Estimated by a model fitted to DFT

* tetragonal GeO$_2$, Ge-site Ti neighboring an O-site vacancy ($\mathrm{Ti_{Ge}}$–$\mathrm{V_{O}}$): ML-estimated hybrid DFT (HSE06) binding energy (positive if they attract) (Fermi level at mid-gap) 0.03 eV
* theta-Al$_2$O$_3$, Al-site B neighboring Al-site Mn ($\mathrm{B_{Al}}$–$\mathrm{Mn_{Al}}$): ML-estimated hybrid DFT (HSE06) (remark: shallow levels aren't counted) transition level above valence band (+2/+1) 0.64 eV